compound  space group  method  predicted onset energy in excess of the band gap E_g [eV]
NaVTaS3  P-1  ML-r2SCAN shifted to the HSE06 gap  0.12
ordered Rb0.5Na0.5VO3  C2/c, monoclinic  ML-r2SCAN shifted to the HSE06 gap  0.05
ScB5O9  P2_1/c, monoclinic  ML-r2SCAN shifted to the HSE06 gap  0.07
La4Hf5Si4O22  C2/m  ML-r2SCAN+U shifted to the HSE06 gap  0.17
Sr2MgSi2O7  P-42_1m, tetragonal  ML-r2SCAN shifted to the HSE06 gap  0.56
Ca2Ag2US6  C2/m, monoclinic  ML-r2SCAN+rVV10 shifted to the HSE06 gap  0.28
AgNpF6  R-3, rhombohedral  ML-r2SCAN shifted to the HSE06 gap  0.05
KLiHfS3  Pnn2  ML-r2SCAN shifted to the HSE06 gap  0.16
TlC3H2S  P-1  ML-r2SCAN shifted to the HSE06 gap  0.17
ordered Cs0.5K0.5InSb4  Pmn2_1, orthorhombic  ML-r2SCAN+rVV10 shifted to the HSE06 gap  0.25
K2Cu3CoF10  P-1, triclinic  ML-r2SCAN+U shifted to the HSE06 gap  0.08
K2YF5  Cmc2_1, orthorhombic  ML-r2SCAN shifted to the HSE06 gap  0.16